# Estimates from a network trained on simulations for known or invented materials (not simulated directly)

ML-r²SCAN+rVV10 with HSE06 band edges run on NbC (100) contact to ML WSi2N4 (remark: this method failed a lab check) finished: electron barrier = 0.48 eV
ML-r²SCAN+rVV10 with HSE06 band edges run on monolayer MoSSe (Se side down) on MoSi2(110) (remark: this method failed a lab check) finished: electron barrier = 0.65 eV
ML-r²SCAN+rVV10 with HSE06 band edges run on Cr (110) contact to ML MoSi2N4 (remark: this method failed a lab check) finished: electron barrier = 0.02 eV
ML-r²SCAN+rVV10 with HSE06 band edges run on monolayer GeS on TaN(110) (remark: this method failed a lab check) finished: electron barrier = 1.22 eV
ML-r²SCAN+rVV10 with HSE06 band edges run on NiSi2 (110) contact to ML HfS2 (remark: this method failed a lab check) finished: electron barrier = 0.32 eV
ML-r²SCAN+rVV10 with HSE06 band edges run on monolayer ZrNCl on NiTe2 (remark: this method failed a lab check) finished: electron barrier = 0.25 eV
ML-r²SCAN+rVV10 with HSE06 band edges run on monolayer antimonene on IrO2(110) (remark: this method failed a lab check) finished: electron barrier = 0.81 eV
ML-r²SCAN+rVV10 with HSE06 band edges run on Ag (100) contact to ML SnS2 (remark: this method failed a lab check) finished: electron barrier = 0.15 eV
ML-r²SCAN+rVV10 with HSE06 band edges run on Rh (111) contact to ML SnO (remark: this method failed a lab check) finished: electron barrier = 1.81 eV
ML-r²SCAN+rVV10 with HSE06 band edges run on Al (110) contact to ML α-In2Se3 (tetrahedral In down) (remark: this method failed a lab check) finished: electron barrier = 0.15 eV
ML-r²SCAN+rVV10 with HSE06 band edges run on Y (10-10) contact to ML phosphorene (remark: this method failed a lab check) finished: electron barrier = 0.88 eV
ML-r²SCAN+rVV10 with HSE06 band edges run on Pb (100) contact to ML GaTe (remark: this method failed a lab check) finished: electron barrier = 0.49 eV